Datasheet — Hf0.99Zr0.01C
ML-estimated linear expansion coefficient ........ 7.4 10⁻⁶/K